Approximate values from a learned model for possibly hypothetical materials (not simulated directly).

ML-DFT (r2SCAN) predicts that UVLiO$_6$ [P3$_1$12] has an ε$_∞$ (r2SCAN) of 4.1.
ML-r²SCAN+rVV10 with HSE06 band edges predicts that Tl(0001) on Ta3N5(110) (pseudobrookite structure) has a Schottky barrier Φ$_n$ of 0.3 eV.
ML-DFT (r2SCAN) gives the Pt$_4$Am$_3$O$_{12}$ (01$\bar{1}$2) surface [R$\bar{3}$c] a γ$_{surf}$ of 1.2 J m-2.
ML-DFT (r2SCAN) gives AgYS$_2$ [P3m1] an effective mass of electrons of 0.9 m0.
ML-r²SCAN+rVV10 with HSE06 band edges gives Mg$_3$Sb$_2$(0001)/orthorhombic WO$_3$(100) a band offset VBM(Mg$_3$Sb$_2$) − VBM(WO$_3$) of 3.1 eV.
ML-r²SCAN+rVV10 with HSE06 band edges predicts that Fm-3m KBr(100) on Pa-3 ZnSe2(100) has a band offset VBM(KBr) − VBM(ZnSe$_2$) of -1.6 eV.
ML-hybrid DFT (HSE06) gives Sb on S's site in Sc3Co2Ge2Sb3S11 [R3] (remark: further charges may be stable) an acceptor ionization energy (0/-) of 0.5 eV.
ML-r²SCAN+rVV10 predicts that Rb and Se on each other's sites in Rb3Rh2IrSe6 [C2/m] (charge: 0) has an antisite pair formation energy (nearby sites) of 4.3 eV.
ML-DFT (r2SCAN) gives LaLu2O4Br [P4/mmm] a shear modulus of elasticity of 37 GPa.
ML-DFT (r2SCAN) gives ZnMn [Fd$\bar{3}$m] a bulk modulus B of 89 GPa.
ML-r²SCAN+D3 gives amorphous Ge31Si13Se22Te34 (remark: a learned potential made the glass) a formation energy per atom (ΔE$_f$) of 0.0 eV per atom.
ML-DFT (r2SCAN) predicts that Hf28N33 [Fmmm] has a ΔH$_f$ of -1.9 eV per atom.
ML-DFT (r2SCAN) gives the Ni$_3$Ge/Cd$_2$SeTe(001) interface an areal energy density of the interface of 1.1 J m-2.
ML-hybrid DFT (HSE06) predicts that ZnKP [P4/nmm] has an electronic dielectric constant of 6.5.
an ML model of a dielectric-dependent hybrid + spin-orbit coupling predicts that the junction between LaAl$_{0.5}$Y$_{0.5}$O$_3$ and BaZr$_{0.75}$Hf$_{0.25}$O$_3$ (substrate: NdScO$_3$(001)) (remark: this method failed a lab check) has a band offset CBM(BaZr$_{0.75}$Hf$_{0.25}$O$_3$) − CBM(LaAl$_{0.5}$Y$_{0.5}$O$_3$) of -1.8 eV.
an ML model of the study of adsorption in HSE06 (starting from r²SCAN+rVV10's structures) predicts that the (001) surface of MgCrSi [P4/nmm] has a ΔE_S* (HSE06) of -1.7 eV.